Predictions of a model fitted to DFT for materials that may not exist (not first-principles results)

| Compound | Space group | Case | Functional | Result |
|---|---|---|---|---|
| MgBa7Se8 | F-43m | at 300 K | ML-DFT-r2SCAN | isotopically pure lattice thermal conductivity 2.7 W/(m K) |
| Ba₄Zn₆Se₅O₅ | No. 36 | at a temperature of 300 K | ML-DFT-r2SCAN | isotopically pure lattice thermal conductivity 1.6 W/(m K) |
| Er₃Tm₉Ga₄S₂₄ | No. 1 | - | ML-r²SCAN+rVV10 | mean lattice thermal conductivity with one isotope of each element at 300 K by the Boltzmann equation in r2SCAN 1.4 W/(m K) |
| SrGe₂B₂O₈ | No. 62 | at a temperature of 300 K | ML-DFT-r2SCAN | isotopically pure lattice thermal conductivity 3 W/(m K) |
| Ba5PaSb5As | P-62m | at 300 K | ML-r²SCAN+rVV10 | isotopically pure lattice thermal conductivity 1.5 W/(m K) |
| Sr₂Ca₄Te₆W₃O₂₄ | No. 147 | temperature: 300 | ML-DFT-r2SCAN | mean lattice thermal conductivity with one isotope of each element at 300 K by the Boltzmann equation in r2SCAN 1.2 W/(m K) |
| Li₂BaSiTe₄ | No. 121 | at a temperature of 300 K | ML-r²SCAN+rVV10 | isotopically pure lattice thermal conductivity 2.0 W/(m K) |
| GdAl₃O₆ | No. 15 | at a temperature of 300 K | ML-DFT-r2SCAN | isotopically pure lattice thermal conductivity 7 W/(m K) |
| Be₄BPSe₂S₂ | No. 13 | temperature: 300 | ML-r²SCAN+rVV10 | mean lattice thermal conductivity with one isotope of each element at 300 K by the Boltzmann equation in r2SCAN 70 W/(m K) |
| Rb₂Y₂Se₃S | No. 166 | at a temperature of 300 K | ML-r²SCAN+rVV10 | isotopically pure lattice thermal conductivity 3 W/(m K) |
| CdIn₄SbP₃Se | No. 14 | at a temperature of 300 K | ML-r²SCAN+rVV10 | isotopically pure lattice thermal conductivity 7 W/(m K) |
| Ba₃HfAl₆Te₄O₁₉ | No. 155 | - | ML-r²SCAN+rVV10 | mean lattice thermal conductivity with one isotope of each element at 300 K by the Boltzmann equation in r2SCAN 4 W/(m K) |